Formula, Space group, Case, Functional, Remark, Estimated E_gap at the surface [eV]
(011)-oriented Bi2CuSe4O12 surface, "P2_1/c, #14", -, ML-r2SCAN+U, -, 1.6
(111)-oriented lead tungstate surface, "Cmmm, #65", -, ML-r2SCAN+U, -, 1.9
(010)-oriented Sr4GaHfN5 surface, "P2_1/c, #14", -, ML-r²SCAN, -, 1.0
(001)-oriented Te8H16FeSe12 surface, "P-1, #2", -, ML-r2SCAN+U+rVV10, -, 0.7
(001)-oriented LaGaCu2S4 surface, "I-42m, #121", -, ML-r²SCAN, -, 1.2
(10-10)-oriented PrSiO3F surface, "P-62c, #190", -, ML-r²SCAN, 4f levels left out, 4.7
(001)-oriented Ge2Mg2SSe5 surface, "P2_1, #4", -, ML-r2SCAN+rVV10, -, 1.6
ZrCrSbO6, P42nm, (110) surface, ML-r2SCAN+U, -, 1.4
(110)-oriented NiCO2 surface, "I-42d, #122", -, ML-r²SCAN, -, 2.2
(1110)-oriented Cd2HgMg2Se5 surface, "I-4m2, #119", -, ML-r2SCAN+rVV10, -, 1.1
(010)-oriented NiDy2BaO5 surface, "Immm, #71", -, ML-r2SCAN+U, 4f levels left out, 2.5
Cr2S3, I41/amd, (001) surface, ML-r²SCAN, -, 0.5
(101)-oriented La2CaO4 surface, "Pnma, #62", -, ML-r²SCAN, -, 3.0
Ca4PdO6, R-3c, (01-12) surface, ML-r²SCAN, -, 1.9
(001)-oriented CoK3O3 surface, "P-1, #2", -, ML-r2SCAN+U, -, 2.1
(0001)-oriented RuCoRaO6 surface, "P312, #149", -, ML-r2SCAN+U, -, 0.4
dolerophanite (copper oxysulfate), -, (001) surface, ML-r²SCAN, -, 0.9
RaSrWO5, Pnma, (121) surface, ML-r²SCAN, -, 2.9
(0001)-oriented BiSF surface, "P6_3/mmc, #194", -, ML-r²SCAN, -, 1.7
KBa3US6, R-3c, (0001) surface, ML-r2SCAN+rVV10, -, 1.2
(001)-oriented Ni2Ca3O5 surface, "Immm, #71", -, ML-r²SCAN, -, 1.4
YMoN3, Cc, (120) surface, ML-r²SCAN, -, 1.3
(10-14)-oriented PdMgF6 surface, "R-3, #148", -, ML-r2SCAN+U, -, 1.6
(001)-oriented europium(III) oxide surface, "C2, #5", -, ML-r²SCAN, -, 0.6
Na2USe2O10, C2/m, (20-1) surface, ML-r²SCAN, -, 2.5
(11-20)-oriented aluminum fluoride surface, "R-3c, #167", -, ML-r2SCAN+U, -, 6.7
(10-1)-oriented Rb2SbF7 surface, "C2/c, #15", -, ML-r²SCAN, -, 4.9
(122)-oriented Ta2La4O11 surface, "P-1, #2", -, ML-r²SCAN, -, 4.0
(010)-oriented Nb3BiO9 surface, "Pnma, #62", -, ML-r²SCAN, -, 2.7
(102)-oriented SnBeAs2 surface, "I-42d, #122", -, ML-r²SCAN, -, 0.5
(100)-oriented Cu3Re3Ge2WO18 surface, "P2_1, #4", -, ML-r2SCAN+U, -, 0.8
(010)-oriented Be2CaO4 surface, "Pbcm, #57", -, ML-r2SCAN+U, -, 3.2